Estimates for ideal, clean interfaces

According to ML-estimated r2SCAN+rVV10, P42/mnm V8N(100) on Fm-3m Co(110) has an interfacial work of separation of 5.53 J/m^2.